# Surrogate-model predictions

MnMgHf3N5 (Cm, monoclinic), neutral point defect v_Mn, at the Mn-rich extreme by ML-DFT (r2SCAN) -> ΔE_f 0.44 eV
Li3SrSiO3N (P-1, triclinic), neutral point defect v_Li, at the Li-rich extreme by ML-DFT (r2SCAN) -> ΔE_f 3.35 eV
MgWO4 (magnesium tungstate) (I41/a, tetragonal), neutral point defect v_Mg, at the Mg-rich extreme by ML-DFT (r2SCAN) -> ΔE_f 9.76 eV
Bi3Ni3O11 (Pn-3), neutral O vacancy, O-rich by ML-DFT (r2SCAN) -> ΔE_f 0.64 eV
LiScCr2O8 (I-4m2), neutral O vacancy, O-rich by ML-DFT (r2SCAN) -> ΔE_f 2.65 eV
Cs7O (R3m, rhombohedral), neutral point defect v_Cs, at the Cs-rich extreme by ML-DFT (r2SCAN) -> ΔE_f 0.75 eV
ScZrC2 (I41/amd, tetragonal), neutral point defect v_C, at the C-rich extreme by ML-DFT (r2SCAN) -> ΔE_f -0.14 eV
BiW2O7 (P2/c, monoclinic), neutral point defect v_Bi, at the Bi-rich extreme by ML-DFT (r2SCAN) -> ΔE_f 0.28 eV
SnGeTe2 (Pnma, orthorhombic), neutral point defect v_Te, at the Te-rich extreme by ML-r²SCAN+rVV10 -> ΔE_f 1.83 eV
Ta3NbO10 (Fmm2), neutral Nb vacancy, Nb-rich by ML-DFT (r2SCAN) -> ΔE_f 14.22 eV
Li2LuTiN3 (R3m, rhombohedral), neutral point defect v_N, at the N-rich extreme by ML-DFT (r2SCAN) -> ΔE_f 3.38 eV
Nb3B3C (Cmcm, orthorhombic), neutral point defect v_Nb, at the Nb-rich extreme by ML-DFT (r2SCAN) -> ΔE_f 3.43 eV
U2(PO4)3 (P4mm, tetragonal), neutral point defect v_U, at the U-rich extreme by ML-DFT (r2SCAN) -> ΔE_f 11.46 eV
Ge3Ir2Se3 (R-3), neutral Ge vacancy, Ge-rich by ML-r²SCAN+rVV10 -> ΔE_f 3.08 eV
CaAl4Ti5N10 (P3m1, trigonal), neutral point defect v_N, at the N-rich extreme by ML-DFT (r2SCAN) -> ΔE_f 3.38 eV
Sr2YAg5S6 (C2/m, monoclinic), neutral point defect v_S, at the S-rich extreme by ML-DFT (r2SCAN) -> ΔE_f 2.06 eV
Li2ThTe3 (Fddd, orthorhombic), neutral point defect v_Th, at the Th-rich extreme by ML-DFT (r2SCAN) -> ΔE_f 6.68 eV
MgNiIn2 (Cmcm, orthorhombic), neutral point defect v_In, at the In-rich extreme by ML-DFT (r2SCAN) -> ΔE_f 1.22 eV
Y3As2S (Immm), neutral S vacancy, S-rich by ML-DFT (r2SCAN) -> ΔE_f 5.07 eV
BiCu4Al7O16 (P2/m), neutral O vacancy, O-rich by ML-r²SCAN+U -> ΔE_f 3.16 eV
Ti3OB2N2 (P3m1), neutral N vacancy, N-rich by ML-DFT (r2SCAN) -> ΔE_f 3.21 eV
La2Mg16Ga3Si4Pt4 (R3m, rhombohedral), neutral point defect v_Mg, at the Mg-rich extreme by ML-DFT (r2SCAN) -> ΔE_f 0.72 eV
Sc3As2Se (P21/m, monoclinic), neutral point defect v_Se, at the Se-rich extreme by ML-r²SCAN+rVV10 -> ΔE_f 4.59 eV
Sc2FeB2 (P4/mbm), neutral B vacancy, B-rich by ML-DFT (r2SCAN) -> ΔE_f 1.96 eV
YPtSi (P21/c, monoclinic), neutral point defect v_Y, at the Y-rich extreme by ML-DFT (r2SCAN) -> ΔE_f 4.14 eV
BaRu(CO3)F2 (Pbcm, orthorhombic), neutral point defect v_O, at the O-rich extreme by ML-DFT (r2SCAN) -> ΔE_f 4.26 eV
ScGdO3 (C2/c, monoclinic), neutral point defect v_Gd, at the Gd-rich extreme by ML-DFT (r2SCAN) -> ΔE_f 13.03 eV
AgMo2AsS3 (Pm), neutral As vacancy, As-rich by ML-DFT (r2SCAN) -> ΔE_f 2.24 eV
Ge4S5 (I4/m, tetragonal), neutral point defect v_S, at the S-rich extreme by ML-r²SCAN+U -> ΔE_f 0.97 eV
EuSnN (Cmcm, orthorhombic), neutral point defect v_N, at the N-rich extreme by ML-DFT (r2SCAN) -> ΔE_f 1.12 eV
Tl2In2GeSe4 (Fmm2, orthorhombic), neutral point defect v_In, at the In-rich extreme by ML-r²SCAN+rVV10 -> ΔE_f 2.00 eV
Sc2Cu (Fd-3m, cubic), neutral point defect v_Cu, at the Cu-rich extreme by ML-DFT (r2SCAN) -> ΔE_f 1.11 eV